Surrogate-model predictions

NbIr (110)/BaBr2 (001); ML-r2SCAN+rVV10 (remark: this method failed a lab check: work of separation); work of separation per unit area 0.84 J/m^2
TaB (101) covered by CuZn (110); ML-r2SCAN+rVV10 (remark: this method has passed no lab check, and failed one on pairs that react); interface separation energy 3.34 J/m^2